# Neural-network predictions for materials that may not exist (not first-principles results)

Calculations on a vacancy on the S sublattice (V_S) in GeS₂ [P-3m1, No. 164] (growth conditions most conducive to defect formation) with ML-r2SCAN+rVV10 with HSE06 band edges (remark: further charges may be stable) yield a defect formation energy E^f for a mid-gap Fermi level of 0.79 eV.
With ML-r2SCAN+rVV10 with HSE06 band edges, we obtain for substitutional F on the Te site (F_Te) in bismuth gallium telluride (BiGaTe) [Cm, No. 8] (growth conditions most conducive to defect formation) (remark: further charges may be stable) a defect formation energy E^f for a mid-gap Fermi level of 1.50 eV.
Calculations on a vacancy on the Se sublattice (V_Se) in beryllium mercury selenide (BeHgSe₂) [Cm, No. 8] (growth conditions most conducive to defect formation) with ML-r2SCAN+rVV10 with HSE06 band edges (remark: further charges may be stable) yield a defect formation energy E^f for a mid-gap Fermi level of 1.20 eV.
With ML-r2SCAN+rVV10 with HSE06 band edges, we obtain for the Te self-interstitial (Teᵢ) in VAgCs₂TeS₃ [Cc, No. 9] (growth conditions most conducive to defect formation) (remark: further charges may be stable) a defect formation energy E^f for a mid-gap Fermi level of 1.13 eV.
Calculations on substitutional As on the Ge site (As_Ge) in ordered BeGeSb₁.₅P₀.₅ [C2, No. 5] (growth conditions most conducive to defect formation) with ML-r2SCAN+rVV10 with HSE06 band edges (remark: further charges may be stable) yield a defect formation energy E^f for a mid-gap Fermi level of 1.01 eV.
With an ML model of the study of a defect (r2SCAN, against HSE06's band edges), we obtain for substitutional N on the As site (N_As) in ordered BeGeAs₁.₅P₀.₅ [C2, No. 5] (remark: further charges may be stable) a formation energy of the defect with the Fermi level at mid-gap, under growth conditions that favour it of 2.60 eV.
With ML-r2SCAN with HSE06 band edges, we obtain for substitutional Al on the Ag site (Al_Ag) in Sr₂AgAs₂O₈ [C2/m, No. 12] (growth conditions most conducive to defect formation) (remark: further charges may be stable) a defect formation energy E^f for a mid-gap Fermi level of 1.18 eV.
Calculations on Cl on O's site in Sr2(Se2O5)(SeO3) [P-1] (in the growth that favours it most) with ML-r2SCAN with HSE06 band edges (remark: further charges may be stable) yield a defect formation energy E^f for a mid-gap Fermi level of 1.81 eV.